Rough figures, taken from calculations and perturbed at random.

The approximate r2SCAN segregation energy (from the interior of Ge) for the chlorine interstitial defect at the interface formed by Si₀.₅Ge₀.₅ on the (001) face of germanium (sheet concentration of 1.55×10¹⁴ atoms/cm²) (remark: the alloy is an ordered stand-in) is about -0.23 eV.
The approximate r2SCAN prediction for the segregation energy (from the interior of GaAs) of Al replacing Ga or In at the interface of In₀.₂₅Ga₀.₇₅As grown on GaAs(001) (sheet concentration of 0.78×10¹⁴ atoms/cm²) is -0.05 eV.
System: Ge replacing Al or In at the interface of In₀.₅Al₀.₅As grown on InP(001) (sheet concentration of 0.72×10¹⁴ atoms/cm²); functional: approximate r2SCAN; segregation energy (from the interior of In0.5Al0.5As): -0.01 eV.
The value we adopt for the approximate HSE06 segregation energy (from the interior of Si) of the lithium interstitial defect at the interface formed by Si₀.₅Ge₀.₅ on the (111) face of silicon (sheet concentration of 1.95×10¹⁴ atoms/cm²) (remark: the alloy is an ordered stand-in) is -0.05 eV.
Method: approximate r2SCAN; property: segregation energy (from the interior of Si); structure: gallium substituted for germanium or silicon at the interface of Ge grown on Si(001) (sheet concentration of 1.69×10¹⁴ atoms/cm²); value: -0.55 eV.
Density functional theory with approximate r2SCAN puts the segregation energy (from the interior of GaN) for Se_N at the Al₀.₂₅Ga₀.₇₅N/GaN(0001) interface (sheet concentration of 2.85×10¹⁴ atoms/cm²) at about 0.05 eV.
What does approximate r2SCAN give for the segregation energy (from the interior of Ge) of thallium substituted for germanium or silicon at the interface of Ge grown on Si(001) (sheet concentration of 0.84×10¹⁴ atoms/cm²)? about 0.14 eV.
We consider As in place of Ge or Si at the interface of Si0.75Ge0.25 on Si(001) (1.69×10¹⁴ per cm²) (remark: the alloy is an ordered stand-in), for which the approximate r2SCAN segregation energy (from the interior of Si) is -0.01 eV.
Q: What is the approximate HSE06 segregation energy (from the interior of GaAs) for H as an interstitial at the interface of In0.25Ga0.75As on GaAs(001) (1.56×10¹⁴ per cm²)? A: about -0.12 eV.
